Machine-learning estimates, not calculations

P63/mmc PtSb(10-10) on P-6m2 WN(10-10); ML-estimated r2SCAN+rVV10; work of separation W_sep 0.7 J m-2
trigonal BaMg2Bi2(0001) on top of chalcopyrite MgGeAs2(110); ML-estimated r2SCAN+rVV10; work of separation W_sep 0.7 J m-2
I41md NbAs(001) on Cmcm Zr3AlN(001); ML-estimated r2SCAN+rVV10; work of separation W_sep 3.7 J m-2
hexagonal Zr3Al3C5(0001) on top of tetragonal Ti5Si4(100); ML-estimated r2SCAN+rVV10; work of separation W_sep 2.6 J m-2